Fm-3m Xe(111) on P3221 GeS2(01-11); ML-r2SCAN+rVV10 with HSE06 band edges; valence band offset Ev(Xe) − Ev(GeS2) -0.92 eV
InGaO3(11-20) (P63/mmc)/PrN(100) (Fm-3m) junction; ML-r2SCAN+rVV10 with HSE06 band edges (remark: 4f levels left out); valence band offset Ev(InGaO3) − Ev(PrN) -2.45 eV
PtAs2(110) (Pa-3)/HfS3(001) (P21/m) junction, fit 2; ML-r2SCAN+rVV10 with HSE06 band edges; valence band offset Ev(PtAs2) − Ev(HfS3) 1.16 eV
PbTe(100) (Fm-3m)/Ca3SiO(001) (Pnma) junction; ML-r2SCAN+rVV10 with HSE06 band edges; valence band offset Ev(PbTe) − Ev(Ca3SiO) -1.28 eV
P63/mmc Li3As(0001) on Cmcm La3TaO7(001); ML-r2SCAN+rVV10 with HSE06 band edges; valence band offset Ev(Li3As) − Ev(La3TaO7) 3.14 eV
P-3m1 PtS2(0001) on P3221 SiO2(10-10); ML-r2SCAN+rVV10 with HSE06 band edges; valence band offset Ev(PtS2) − Ev(SiO2) 3.43 eV
XeIF7(001) (I4/m)/MoSe2(0001) (P63/mmc) junction; ML-r2SCAN+rVV10 with HSE06 band edges; valence band offset Ev(XeIF7) − Ev(MoSe2) -4.03 eV
HfS2(0001) (P-3m1)/GaSe(0001) (P63/mmc) junction; ML-r2SCAN+rVV10 with HSE06 band edges; valence band offset Ev(HfS2) − Ev(GaSe) -1.32 eV
Y2SiO5(11-1) (C2/c)/Te2O5(100) (P21) junction; ML-r2SCAN+rVV10 with HSE06 band edges; valence band offset Ev(Y2SiO5) − Ev(Te2O5) 0.32 eV
Bi2Te3(0001) (R-3m)/K2PtCl6(111) (Fm-3m) junction; ML-r2SCAN+rVV10 with HSE06 band edges; valence band offset Ev(Bi2Te3) − Ev(K2PtCl6) 2.14 eV
GeTe(11-20) (R3m)/CuOS(201) (Cmce) junction; ML-r2SCAN+rVV10 with HSE06 band edges; valence band offset Ev(GeTe) − Ev(CuOS) 0.89 eV
I-42d ZnGeAs2(110) on P4/nmm BaHfN2(001); ML-r2SCAN+rVV10 with HSE06 band edges; valence band offset Ev(ZnGeAs2) − Ev(BaHfN2) -0.33 eV
Cmcm Sr3Sn2O7(100) on I4/mmm KAgO(110); ML-r2SCAN+rVV10 with HSE06 band edges; valence band offset Ev(Sr3Sn2O7) − Ev(KAgO) -0.31 eV
ZnCr2O4(111) (Fd-3m)/AgInSe2(110) (I-42d) junction; ML-r2SCAN+rVV10 with HSE06 band edges; valence band offset Ev(ZnCr2O4) − Ev(AgInSe2) -1.19 eV
Bi2GeTe4(0001) (R-3m)/KErTe2(0001) (R-3m) junction; ML-r2SCAN+rVV10 with HSE06 band edges (remark: 4f levels left out); valence band offset Ev(Bi2GeTe4) − Ev(KErTe2) -1.13 eV
CsF(100) (Fm-3m)/Si2CN4(100) (Aea2) junction; ML-r2SCAN+rVV10 with HSE06 band edges; valence band offset Ev(CsF) − Ev(Si2CN4) -1.20 eV
NaBr(110) (Fm-3m)/BaTiO3(11-20) (R3m) junction, fit 2; ML-r2SCAN+rVV10 with HSE06 band edges; valence band offset Ev(NaBr) − Ev(BaTiO3) -0.10 eV
P63mc AlN(11-20) on P21/c La2Si2O7(011); ML-r2SCAN+rVV10 with HSE06 band edges; valence band offset Ev(AlN) − Ev(La2Si2O7) 1.20 eV
K2S(110) (Fm-3m)/AlN(10-10) (P63mc) junction; ML-r2SCAN+rVV10 with HSE06 band edges; valence band offset Ev(K2S) − Ev(AlN) 0.38 eV
P21/c Ca3WO6(010) on Fddd Sc2Te3(001); ML-r2SCAN+rVV10 with HSE06 band edges; valence band offset Ev(Ca3WO6) − Ev(Sc2Te3) -3.59 eV
AlInAs2(100) (P-4m2) [zincblende (110)]/Zn2SnO4(010) (Imma) [spinel (110)] junction; ML-r2SCAN+rVV10 with HSE06 band edges; valence band offset Ev(AlInAs2) − Ev(Zn2SnO4) 2.19 eV
F-43m CuCl(100) on P63/mmc MoTe2(0001); ML-r2SCAN+rVV10 with HSE06 band edges; valence band offset Ev(CuCl) − Ev(MoTe2) -0.04 eV
LiO(11-20) (P63/mmc)/Na2S5(011) (Pnma) junction; ML-r2SCAN+rVV10 with HSE06 band edges; valence band offset Ev(LiO) − Ev(Na2S5) -0.96 eV
Li2CeP2(10-11) (P-3m1)/RbYS2(10-14) (R-3m) junction; ML-r2SCAN+rVV10 with HSE06 band edges; valence band offset Ev(Li2CeP2) − Ev(RbYS2) 1.05 eV
P63/mmc SrIn2P2(10-10) on Pm-3m PbTiO3(100); ML-r2SCAN+rVV10 with HSE06 band edges; valence band offset Ev(SrIn2P2) − Ev(PbTiO3) 2.93 eV
Ta2O5(100) (C2/c)/Ga4GeO8(20-1) (C2/m) junction; ML-r2SCAN+rVV10 with HSE06 band edges; valence band offset Ev(Ta2O5) − Ev(Ga4GeO8) 0.68 eV
P3121 Se(10-10) on R-3 MgTiO3(0001); ML-r2SCAN+rVV10 with HSE06 band edges; valence band offset Ev(Se) − Ev(MgTiO3) 1.39 eV
NaBr(100) (Fm-3m)/Bi2GeO5(110) (Cmc21) junction; ML-r2SCAN+rVV10 with HSE06 band edges; valence band offset Ev(NaBr) − Ev(Bi2GeO5) 0.04 eV
Bi2OS2(001) (P4/nmm)/MgNb2O6(100) (Pbcn) junction; ML-r2SCAN+rVV10 with HSE06 band edges; valence band offset Ev(Bi2OS2) − Ev(MgNb2O6) 1.63 eV
ZnGa2Te4(100) (I-4)/PbZrO3(001) (Pbam) junction; ML-r2SCAN+rVV10 with HSE06 band edges; valence band offset Ev(ZnGa2Te4) − Ev(PbZrO3) -0.18 eV
AlGaN2(100) (Pmc21) [wurtzite (11-20)]/SrTiO3(100) (Pm-3m) junction; ML-r2SCAN+rVV10 with HSE06 band edges; valence band offset Ev(AlGaN2) − Ev(SrTiO3) 0.93 eV
ZnTiO3(0001) (R-3)/Ca4P2O(001) (I4/mmm) junction; ML-r2SCAN+rVV10 with HSE06 band edges; valence band offset Ev(ZnTiO3) − Ev(Ca4P2O) -3.22 eV